Rough figures, taken from calculations and perturbed at random

approximate HSE06 predicts that In on Hf's site next to S on O's site in monoclinic HfO2 (P21/c) (remark: a level of In_Hf–S_O may be missing) has an E<sub>b</sub> (> 0 is attractive) for E<sub>F</sub> at the CBM of 0.5 eV. approximate HSE06 predicts that the complex formed by the O vacancy and Hf at the Al position in theta-Al<sub>2</sub>O<sub>3</sub> has an E<sub>b</sub> (> 0 is attractive) for Hf<sub>Al</sub>[+] + V<sub>O</sub>[0] → (Hf<sub>Al</sub>–V<sub>O</sub>)[+] of -0.23 eV.